{"formula": "Ag2AlCaPd4", "sg": "R-3m", "xc": "ML-r2SCAN meta-GGA", "volume-normalized absorption cross section of a small nanosphere in water (400–700 nm) [μm²/μm³]": 24.3}
{"formula": "SrMgPtGa5", "sg": "Imm2", "xc": "ML-r2SCAN meta-GGA", "volume-normalized absorption cross section of a small nanosphere in water (400–700 nm) [μm²/μm³]": 13.6}
{"formula": "MgRh3Sr3", "sg": "Cmcm", "xc": "ML-r2SCAN meta-GGA", "volume-normalized absorption cross section of a small nanosphere in water (400–700 nm) [μm²/μm³]": 18.9}
{"formula": "GaLa2Zn", "sg": "Fm-3m", "xc": "ML-r2SCAN meta-GGA", "volume-normalized absorption cross section of a small nanosphere in water (400–700 nm) [μm²/μm³]": 15.8}
{"formula": "AsCu2MgS4", "sg": "I-42m", "xc": "ML-r2SCAN meta-GGA", "volume-normalized absorption cross section of a small nanosphere in water (400–700 nm) [μm²/μm³]": 10.1}
{"formula": "Sr4Ca3Mg6Zn8Ge4", "sg": "C2", "xc": "ML-r2SCAN meta-GGA", "volume-normalized absorption cross section of a small nanosphere in water (400–700 nm) [μm²/μm³]": 16.9}
{"formula": "Al3Ca3Si", "sg": "C2/m", "xc": "ML-r2SCAN meta-GGA", "volume-normalized absorption cross section of a small nanosphere in water (400–700 nm) [μm²/μm³]": 17.6}
{"formula": "B4Ba2Ir2Ru3", "sg": "Fmmm", "xc": "ML-r2SCAN meta-GGA", "volume-normalized absorption cross section of a small nanosphere in water (400–700 nm) [μm²/μm³]": 15.8}
{"formula": "Ca6Ir3S2Te", "sg": "Pmmm", "xc": "ML-r2SCAN meta-GGA", "volume-normalized absorption cross section of a small nanosphere in water (400–700 nm) [μm²/μm³]": 16.9}
{"formula": "ordered CaIn2.5Ga0.5", "sg": "I4/mmm", "xc": "ML-r2SCAN meta-GGA", "volume-normalized absorption cross section of a small nanosphere in water (400–700 nm) [μm²/μm³]": 11.1}
{"formula": "Zr8Ti4Mn6Nb3Ni3", "sg": "P3m1", "xc": "ML-r2SCAN meta-GGA", "volume-normalized absorption cross section of a small nanosphere in water (400–700 nm) [μm²/μm³]": 12.9}
{"formula": "ScTaCoRu", "sg": "F-43m", "xc": "ML-r2SCAN meta-GGA", "volume-normalized absorption cross section of a small nanosphere in water (400–700 nm) [μm²/μm³]": 8.99}
{"formula": "B2O6ScSr", "sg": "R-3", "xc": "ML-r2SCAN meta-GGA", "volume-normalized absorption cross section of a small nanosphere in water (400–700 nm) [μm²/μm³]": 3.17}
{"formula": "SiIn2", "sg": "Fm-3m", "xc": "ML-r2SCAN meta-GGA", "volume-normalized absorption cross section of a small nanosphere in water (400–700 nm) [μm²/μm³]": 8.31}
{"formula": "MgSc2Ni2Bi2Os", "sg": "Pnnm", "xc": "ML-r2SCAN meta-GGA", "volume-normalized absorption cross section of a small nanosphere in water (400–700 nm) [μm²/μm³]": 11.8}
{"formula": "Y6CdTl5", "sg": "Cmmm", "xc": "ML-r2SCAN meta-GGA", "volume-normalized absorption cross section of a small nanosphere in water (400–700 nm) [μm²/μm³]": 15.3}
{"formula": "Al2CaCu4", "sg": "I4/mmm", "xc": "ML-r2SCAN meta-GGA", "volume-normalized absorption cross section of a small nanosphere in water (400–700 nm) [μm²/μm³]": 18.4}
{"formula": "AcNiP2Pd", "sg": "P-4", "xc": "ML-r2SCAN meta-GGA", "volume-normalized absorption cross section of a small nanosphere in water (400–700 nm) [μm²/μm³]": 16.0}
{"formula": "P2Pd3S", "sg": "Immm", "xc": "ML-r2SCAN meta-GGA", "volume-normalized absorption cross section of a small nanosphere in water (400–700 nm) [μm²/μm³]": 21.4}
{"formula": "AlMg2", "sg": "Fd-3m", "xc": "ML-r2SCAN meta-GGA", "volume-normalized absorption cross section of a small nanosphere in water (400–700 nm) [μm²/μm³]": 4.85}
{"formula": "NbCo6Bi", "sg": "I4mm", "xc": "ML-r2SCAN meta-GGA", "volume-normalized absorption cross section of a small nanosphere in water (400–700 nm) [μm²/μm³]": 10.8}
{"formula": "CoInTiY2", "sg": "P4/mmm", "xc": "ML-r2SCAN meta-GGA", "volume-normalized absorption cross section of a small nanosphere in water (400–700 nm) [μm²/μm³]": 14.5}
{"formula": "ordered V3Ge0.75Sn0.25", "sg": "Pmmm", "xc": "ML-r2SCAN meta-GGA", "volume-normalized absorption cross section of a small nanosphere in water (400–700 nm) [μm²/μm³]": 10.6}
{"formula": "Ni2O6RhSr", "sg": "R-3", "xc": "ML-r2SCAN meta-GGA", "volume-normalized absorption cross section of a small nanosphere in water (400–700 nm) [μm²/μm³]": 15.0}